The numbers that follow are not calculations or measurements: all are machine-learned estimates of what the specified method would give. Some random noise has been added.

The ML-predicted HSE06 value of the binding energy (positive if they attract) (between neutral defects) for a nearest-neighbor Te_Ge–Ti_i pair in diamond-cubic Ge (#227) is 0.7 eV.
Going by ML-predicted HSE06, the binding energy (positive if they attract) (between neutral defects) for Fe on Si's site next to interstitial Sc in zinc-blende SiGe (F-43m, an ordered alloy) should be 2.0 eV.
As for the complex formed by a Mn interstitial defect and substitutional vanadium in α-germanium, the binding energy Eb for neutral pair from neutral constituents (energy released on pairing) with ML-predicted HSE06 comes out at about 1.7 eV.
Note on a single Mo interstitial trapped by a dopant-vacancy complex of composition Bi3V in Si: interstitial detachment energy (cost of moving the added interstitial far from the cluster, all species neutral) with ML-predicted HSE06 is 1.5 eV.
ML-predicted HSE06 puts the E$_{bind}$ (isolated defects minus complex) for neutral pair from neutral constituents for the $\mathrm{Fe_{i}}$–$\mathrm{Re_{Si}}$ center in Si-I at about 1.6 eV.
The value we adopt for the ML-predicted HSE06 binding energy of the complex (positive if bound) for neutral pair from neutral constituents of the Nb_{i}–Sc_{i} center in zinc-blende Si0.5Ge0.5 (an ordered alloy) is about 1.03 eV.
For the Ga-Ag pair (Ga_Ge–Ag_Ge) in Ge, the association energy (positive = bound) for neutral pair from neutral constituents expected from ML-predicted HSE06 is 0.4 eV.
ML-predicted HSE06 puts the binding energy Eb for neutral defects (isolated defects minus complex) for interstitial vanadium neighboring interstitial zinc in zinc blende Si₀.₅Ge₀.₅ (F-43m, cubic, an ordered alloy) at 0.9 eV.
For the interstitial-to-cluster binding energy for an extra Zn atom between lattice sites bound to a vacancy with two B on neighbouring lattice sites in germanium (remark: all defects neutral), the ML-predicted HSE06 value is 4.4 eV.
ML-predicted HSE06 pairing energy (positive means attraction) for neutral defects for the Na-Co pair ($\mathrm{Na_{Si}}$–$\mathrm{Co_{i}}$) in diamond cubic Si (Fd$\bar{3}$m, cubic): 2.23 eV.
For a vacancy with one Se and two Te on neighbouring lattice sites in diamond cubic Si (Fd-3m, #227) (remark: all defects neutral), we find the ML-predicted HSE06 cumulative binding energy to be 8.2 eV.
Evaluating the binding energy (neutral pair from neutral constituents, positive if bound) for Sᵢ–Au_Si in zinc-blende SiGe (alloy with ordered site occupancy) with ML-predicted HSE06 gives about 1.3 eV.
The pairing energy (neutral defects, positive if bound) obtained with ML-predicted HSE06 for a vacancy of Si next to Mn on Ge's site in zinc-blende SiGe (F-43m, an ordered alloy) is 1.7 eV.
[ML-predicted HSE06] The binding energy (positive if they attract) (between neutral defects) for the Mo_{i}–Zr_{Ge} complex in diamond-cubic Ge (Fd-3m) is 1.96 eV.
We report the ML-predicted HSE06 interstitial-to-cluster binding energy for one Au atom in an interstitial position held at a single N2V defect in diamond cubic silicon (Fd-3m, #227) (remark: all defects neutral) as 4.6 eV.
In this work, the binding energy (positive if they attract) (between neutral defects) for the (B_i + Li_Ge) complex in zinc-blende SiGe (F-43m, no. 216, ordered alloy structure) at the ML-predicted HSE06 level is 5.1 eV.
Result for a Ni interstitial next to substitutional W on the Ge site in zinc blende Si0.5Ge0.5 (modeled as an ordered alloy), ML-predicted HSE06 level, Eb (neutral pair from neutral constituents, energy cost of separating the pair): 2.5 eV.
Entry for a defect pair of Ge-site Sr and Ni in an interstitial position in zinc-blende Si0.5Ge0.5 (ordered arrangement of the alloy atoms): ML-predicted HSE06 binding energy (positive means attraction) for neutral defects = 2.5 eV.
